Compound & Symmetry & Functional & Intrinsic resistivity at 300 K [μΩ-cm] \\
\hline
Cu2InSe2S & #9 & ML-DFT (r2SCAN) & 43.1 \\
Al2Cu3GePdPt & P3m1 & ML-PBEsol+SOC & 12.6 \\
Np6In3C2N & #194 & ML-DFT (r2SCAN) & 143 \\
Au2SbP2 & #12 & ML-PBEsol+SOC & 38.3 \\
Rh5TlP & #123 & ML-PBEsol+SOC & 27.2 \\
Hf3Sn4 & #191 & ML-PBEsol+SOC & 39.7 \\
Cu8Sn & #139 & ML-DFT (r2SCAN) & 4.8 \\
SmPdGa & #62 & ML-DFT-PBEsol & 58 \\
La4Ge2N & P21/m & ML-PBEsol+SOC & 212 \\
Y5RhCu9 & #107 & ML-DFT (r2SCAN) & 30.6 \\
TiW3 & #71 & ML-DFT (r2SCAN) & 10.2 \\
K7LiTe & #187 & ML-DFT-PBEsol & 8.9 \\
Mn2Pd2C3 & #164 & ML-DFT (r2SCAN) & 24.5 \\
FeCo2Os & #63 & ML-DFT (r2SCAN) & 33.4 \\
NbVGe4 & C2/m & ML-DFT (r2SCAN) & 22.2 \\
BaHf14Os21Au26 & P63/mmc & ML-DFT-PBEsol & 61 \\
K2Mg3Ni6Rh4 & Cm & ML-DFT (r2SCAN) & 36.8 \\
SrYSn2 & #166 & ML-DFT (r2SCAN) & 58 \\
SmIr3B2 & #191 & ML-DFT (r2SCAN) & 50 \\
ZrIn7Pt3Au & #123 & ML-PBEsol+SOC & 19.2 \\
K3Ti6Nb2Zn2As6 & #26 & ML-DFT (r2SCAN) & 82 \\
Ca3Au7Ga4 & C2/m & ML-DFT (r2SCAN) & 40.5 \\
Ag2AuIn & #139 & ML-DFT-PBEsol & 6.3 \\
Nb4Ir12C5 & #12 & ML-DFT-PBEsol & 61 \\
CoNi3 & #221 & ML-DFT-PBEsol & 2.11 \\
CaCuSn6 & #123 & ML-DFT (r2SCAN) & 40.2 \\
La2Zr7Sc2Sn2Pt3 & #189 & ML-PBEsol+SOC & 109 \\
Mo3Sn & #223 & ML-PBEsol+SOC & 20.1 \\
Ho2SiAl2Bi7 & #38 & ML-DFT (r2SCAN) & 51 \\
HfRuIrIn & F-43m & ML-DFT (r2SCAN) & 14.1 \\
Mg3Rh3Sn & #148 & ML-DFT (r2SCAN) & 16.9 \\
ScInZr2N2 & #194 & ML-DFT (r2SCAN) & 36.1 \\